Surrogate-model predictions

Within surrogate r2SCAN+rVV10, Ni2In3(10-10) on top of ZrTe(10-11) is found to have a work of separation of 2.41 J/m^2.

cubic CdSe(100) on top of CuPN2(101) was studied in surrogate r2SCAN+rVV10, where its work of separation equals 1.4 J/m^2.

Within surrogate r2SCAN+rVV10, Im-3m V(110) on P-3m1 TiSe2(0001) is found to have a work of separation of 2.41 J/m^2.

HoMg(110) on top of ZrW2(110) was studied in surrogate r2SCAN+rVV10, where its work of separation equals 3.41 J/m^2.

Within surrogate r2SCAN+rVV10, ErMg(110) on top of Fe4N(110) is found to have a work of separation of 3.58 J/m^2.

PdGe(011) on top of PtAl(111) was studied in surrogate r2SCAN+rVV10, where its work of separation equals 2.88 J/m^2.

P4/mmm NbRu(110) on Pm-3m RbCaF3(100) was studied in surrogate r2SCAN+rVV10 (remark: this method failed a lab check: work of separation), where its work of separation equals 1.18 J/m^2.

Within surrogate r2SCAN+rVV10, Ta2Si(112) on top of Sb(01-15) is found to have a work of separation of 2.67 J/m^2.

TaB(010) on top of RuO2(101) was studied in surrogate r2SCAN+rVV10, where its work of separation equals 5.08 J/m^2.

LaPd3(110) on top of tetragonal BaTiO3(100) was studied in surrogate r2SCAN+rVV10 (remark: this method failed a lab check: work of separation), where its work of separation equals 1.99 J/m^2.

RbAlF4(001) on top of CdUO4(010) was studied in surrogate r2SCAN+rVV10, where its work of separation equals 0.2 J/m^2.

R-3m B(01-12) on Fm-3m Ar(110) was studied in surrogate r2SCAN+rVV10, where its work of separation equals 0.21 J/m^2.

TiRe(110) on top of monoclinic MoTe2(001) was studied in surrogate r2SCAN+rVV10, where its work of separation equals 2.18 J/m^2.

ZnSiN2(010) on top of InF3(10-14) was studied in surrogate r2SCAN+rVV10, where its work of separation equals 2.48 J/m^2.

Cs(100) on top of Mg3P2(100) was studied in surrogate r2SCAN+rVV10 (remark: this method failed a lab check: work of separation), where its work of separation equals 0.94 J/m^2.

Within surrogate r2SCAN+rVV10, Pd(100) on top of Pt3Ge2(100) is found to have a work of separation of 3.44 J/m^2.

BaTe2(101) on top of Li2CN2(100) was studied in surrogate r2SCAN+rVV10, where its work of separation equals 0.44 J/m^2.

Pt2Si(112) on top of Rh(111) was studied in surrogate r2SCAN+rVV10, where its work of separation equals 3.76 J/m^2.

Zr2InN(10-10) on top of ZnO(10-10) was studied in surrogate r2SCAN+rVV10 (remark: this method failed a lab check: work of separation), where its work of separation equals 1.78 J/m^2.

Within surrogate r2SCAN+rVV10, hexagonal YSi2(11-20) on top of zinc-blende BN(110) (remark: this method failed a lab check: work of separation) is found to have a work of separation of 0.92 J/m^2.

Ti3AlC2(0001) on top of zinc-blende BN(111)B was studied in surrogate r2SCAN+rVV10 (remark: this method failed a lab check: work of separation), where its work of separation equals 3.97 J/m^2.

Within surrogate r2SCAN+rVV10, Zr(0001) on a LiF(110) substrate (remark: this method failed a lab check: a work of adhesion's change between two substrates) is found to have a work of separation of 0.8 J/m^2.

Within surrogate r2SCAN+rVV10, Ru7B3(10-10) on top of body-centered cubic W(110) is found to have a work of separation of 5.69 J/m^2.

Co2MnGa(111) on top of TiSe2(0001) was studied in surrogate r2SCAN+rVV10, where its work of separation equals 1.78 J/m^2.